Approximate values from a learned model for possibly hypothetical materials (not calculations).

| Formula | Space group | System | Theory | Median speed (heat carriers) [km/s] |
|---|---|---|---|---|
| GaAlS3 | C2/m | at 300 K | ML-r²SCAN | 3.00 |